Learned estimates of DFT results for materials that may not exist (not simulated directly).

crystal & space group & case & method & migration barrier [eV] \\
\hline
Fe3Ir & Pm-3m & Fe migration by the vacancy mechanism, path: the easiest & ML-r2SCAN on a learned potential's paths & 0.96 \\
AcInO3 & Pnma & O migration by the vacancy mechanism, path: the easiest & ML-r2SCAN+U on a learned potential's paths & 0.48 \\
Rh2Sc5 & R-3m & Sc migration by the vacancy mechanism, path: the easiest & ML-r2SCAN on a learned potential's paths & 0.50 \\
TeSeO4 & P42/n & Se migration by the vacancy mechanism, charge: 2, path: the easiest & ML-r2SCAN on a learned potential's paths & 1.43 \\
MgGe$_2$O$_5$ & Cmcm & oxygen vacancy (V$_{O}$) diffusion, ion charge: 2, path: the easiest & ML-HSE06 on a learned potential's paths & 0.90 \\
Al2S3 & R-3c & Al migration by the vacancy mechanism, charge: 3, path: the easiest & ML-r2SCAN on a learned potential's paths & 1.27 \\
caesium hydrogen selenate & P2$_1$/c & cesium vacancy (V$_{Cs}$) diffusion, ion charge: 2, path: the easiest & ML-HSE06 on a learned potential's paths & 0.46 \\
In$_3$AlSb$_4$ & P-43m & antimony vacancy (V$_{Sb}$) diffusion, ion charge: -3, path: the easiest & ML-r2SCAN+rVV10 on a learned potential's paths & 1.71 \\
K$_3$Rb$_2$Er$_5$S$_{10}$ & P2$_1$/c & sulfur diffusing interstitially, path: the easiest & ML-r2SCAN+rVV10 on a learned potential's paths & 0.59 \\
NaGaS$_2$ & C2/m & sodium vacancy (V$_{Na}$) diffusion, ion charge: 1, path: the easiest & ML-r2SCAN on a learned potential's paths & 0.40 \\
Au$_3$(NC$_3$)$_2$(N$_3$) & Cmc2$_1$ & gold vacancy (V$_{Au}$) diffusion, ion charge: 1, path: the easiest & ML-r2SCAN on a learned potential's paths & 0.75 \\
Al$_4$AsP$_3$ & P-43m & aluminum diffusing interstitially, ion charge: 3, path: the easiest & ML-r2SCAN on a learned potential's paths & 1.30 \\
stannite copper iron tin sulfide & - & copper diffusing interstitially, ion charge: 1, path: the easiest & ML-r2SCAN on a learned potential's paths & 0.16 \\
Y$_5$Rh$_2$ & C2/c & rhodium diffusing interstitially, path: the easiest & ML-r2SCAN on a learned potential's paths & 0.79 \\
zirconium diboride & P6/mmm & boron diffusing interstitially, path: the easiest & ML-r2SCAN on a learned potential's paths & 0.52 \\
Al3NbO6 & P63/mmc & Al migration by the vacancy mechanism, charge: 2, path: the easiest & ML-r2SCAN on a learned potential's paths & 1.75 \\